Estimated by a model fitted to DFT

Mobile interstitial Co carrying total charge +2 in Sc2O3 (Ia-3) (bixbyite) was studied in estimated r2SCAN, where its hopping barrier for long-range diffusion equals 1.43 eV.

Within ML-predicted HSE06, a Ga_i interstitial beside a F atom at an interstitial site in wurtzite GaN (P63mc) (remark: shallow levels aren't counted) is found to have a ε(+2/0) − E_V of 2.57 eV.

Within estimated HSE06, Mn(i), q = +2 in ZnSe (F-43m) (zinc-blende) is found to have a migration enthalpy of 0.58 eV.

Within ML-estimated HSE06, Te substituting for Si and the Mn interstitial side by side in silicon is found to have an energy gain upon Te_Si(+1) + Mn_i(+1) → Te_Si–Mn_i(+2) of 0.26 eV.